| Crystal | Space group | Case | Functional | Remark | Result |
|---|---|---|---|---|---|
| hexagonal AlN | P63mc | hafnium replacing aluminum, under the most favorable growth conditions for the defect | ML-r²SCAN with HSE06 band edges | further charges may be stable | formation energy with Fermi level in mid gap 1.0 eV |
| a-SiO2/a-HfO2 (Ag oxide layer, 10.9×10¹⁴ cations cm⁻²) | - | - | ML-r2SCAN | a learned potential made the glass; this method failed a lab check; the HfO2 is largely crystalline | threshold shift -0.95 V |
| monoclinic Bi4Si3O12 | Pc | - | ML-r2SCAN | - | electronic permittivity by r2SCAN 4.1 |
| Mo3S4 on Si(110) | - | - | ML-r2SCAN | - | interface energy 0.8 J/m² |
| monoclinic Sr3ZrTi2O9(31-4) surface | C2/m | from the bulk band edges | ML-HSE06 | - | ionization energy 7.1 eV |
| orthorhombic Li2ZrTlGaSe6 | Pmc21 | - | ML-r2SCAN | - | estimated band gap 0.9 eV |
| orthorhombic NaLiAl3SbTe4 | Amm2 | - | ML-r²SCAN and r²SCAN+rVV10 | - | electronic permittivity 6.7 |
| tetragonal Fe13GaSn2 | P4/mmm | - | ML-r2SCAN | - | phonon-limited resistivity at 300 K 24 μΩ cm |
| cubic Cs2KMoBr6 | Fm-3m | - | ML-r²SCAN+U | - | hole mass 3.2 m_e |
| monoclinic Bi2MnTe4 | C2/m | - | ML-r²SCAN+rVV10 | without LO-TO splitting | highest zone-center phonon 168 cm⁻¹ |
| CaAu5/GaN (0001) | - | - | ML-r2SCAN | - | interface energy 0.8 J/m² |
| monoclinic Ba2Sn3As3ClO12 | P21/m | - | ML-r2SCAN | - | electron effective mass 1.2 electron masses |